Estimated by a model fitted to DFT

Calculations on Li on C's site next to Te on Si's site in 3C-SiC (F-43m) with estimated HSE06 yield a binding energy (positive if they attract) (Fermi level at mid-gap) of 2.19 eV.
Calculations on Sn at a Zr site beside S replacing an O atom in monoclinic ZrO2 with estimated HSE06 yield a binding energy (positive if they attract) (S_O(0) + Sn_Zr(0) → S_O–Sn_Zr(0)) of 0.64 eV.
Calculations on the Te-on-O substitution immediately neighbouring the V_Hf defect in m-HfO2 with ML-predicted HSE06 yield a pair binding energy for a Fermi level at the host's own trapped hole's level of 5.22 eV.
With estimated HSE06, we obtain for S on N's site next to interstitial N in cubic BN a binding energy of the neutral pair of 3.88 eV.
Calculations on Fe on Ge's site next to Nb on Ge's site in argutite (GeO2) with estimated HSE06 yield a fixed-charge binding energy for Fe_Ge(+1) + Nb_Ge(+1) → Fe_Ge–Nb_Ge(+2) of -0.11 eV.
With ML-estimated HSE06, we obtain for a nearest-neighbor pair of Pd replacing a Si atom and an I atom occupying a Si site in silicon a binding energy of the pair in charge state +1 of 1.67 eV.
Calculations on Mg at a site normally held by Si in the first coordination shell of a single C interstitial in α-quartz SiO2 with ML-HSE06 yield a binding energy with the Fermi level at mid-gap of 2.92 eV.
With ML-predicted HSE06, we obtain for substitutional Mo on the In site adjacent to one Fe atom in an interstitial position in bixbyite In2O3 a binding energy (positive if they attract) (between neutral defects) of 0.27 eV.
With estimated HSE06, we obtain for the Fe_Al-Sc_Al pair in wurtzite AlN (P63mc) a binding energy of the complex formed via Fe_Al(0) + Sc_Al(0) → Fe_Al–Sc_Al(0) of 0.05 eV.
Calculations on a nearest-neighbor pair of Li in place of one Sn atom and K substituting for Sn in rutile SnO2 with ML-estimated HSE06 yield a complex binding energy, K_Sn(0) + Li_Sn(+1) → K_Sn–Li_Sn(+1) of 3.1 eV.
With ML-HSE06, we obtain for tungsten in place of one gallium atom next to an Y_Zn substitution in InGaZnO4 (P2/m) (an ordered alloy) a defect-pair binding energy for W_Ga(+3) + Y_Zn(+1) → W_Ga–Y_Zn(+4) of -0.74 eV.
Calculations on silicon substituting for oxygen next to strontium replacing a lanthanum atom in rhombohedral LaAlO3 with ML-estimated HSE06 yield a neutral binding energy of 2.55 eV.